formula, method, remark, static relative permittivity
"amorphous Ge0.69N0.31:H (29 at.% H, mass density 2.310 g cm⁻³)", ML-DFT-r2SCAN, a learned potential made the glass, 15
"amorphous Te-As-S (36 at.% As and 17 at.% S, balance Te)", ML-DFT-r2SCAN, a learned potential made the glass, 22
"amorphous NaSiON (38.1 at.% Na, 15.5 at.% Si, 39 at.% O and 7.4 at.% N)", ML-DFT-r2SCAN, a learned potential made the glass, 8
"amorphous hafnium boron lithium oxide (B/(Hf+B+Li) = 0.39, Li/(Hf+B+Li) = 0.12)", ML-DFT-r2SCAN, a learned potential made the glass, 12
"amorphous titanium boron silicon tungsten oxide (B/(Ti+B+Si+W) = 0.33, Si/(Ti+B+Si+W) = 0.24, W/(Ti+B+Si+W) = 0.1)", ML-DFT-r2SCAN, a learned potential made the glass, 8
amorphous silicon yttrium oxide (Y/(Si+Y) = 0.31), ML-DFT-r2SCAN, a learned potential made the glass, 8
"amorphous Hf-Ga-Se (37 at.% Ga and 21 at.% Se, balance Hf)", ML-DFT-r2SCAN, a learned potential made the glass, 18
"amorphous TaYON (26.6 at.% Ta, 5.8 at.% Y, 52 at.% O and 15.5 at.% N)", ML-DFT-r2SCAN, a learned potential made the glass, 22
"amorphous K-Te-Se-Si (23 at.% Te, 9 at.% Se and 8 at.% Si, balance K)", ML-DFT-r2SCAN, a learned potential made the glass, 12
"amorphous hafnium lanthanum titanium aluminum oxide (La/(Hf+La+Ti+Al) = 0.32, Ti/(Hf+La+Ti+Al) = 0.16, Al/(Hf+La+Ti+Al) = 0.13)", ML-DFT-r2SCAN, a learned potential made the glass, 21
amorphous zirconium lithium oxide (Li/(Zr+Li) = 0.45), ML-DFT-r2SCAN, a learned potential made the glass, 19
"amorphous indium germanium zinc oxide (Ge/(In+Ge+Zn) = 0.24, Zn/(In+Ge+Zn) = 0.17)", ML-DFT-r2SCAN, a learned potential made the glass, 14
amorphous Ti58Al42 oxide, ML-DFT-r2SCAN, a learned potential made the glass, 19
"amorphous Te-As-Sb-Ge (35 at.% As, 10 at.% Sb and 4 at.% Ge, balance Te)", ML-DFT-r2SCAN, a learned potential made the glass, 28
amorphous Ga14Te86, ML-DFT-r2SCAN, a learned potential made the glass, 32
amorphous Si42Li37Ca21 oxide, ML-DFT-r2SCAN, a learned potential made the glass, 8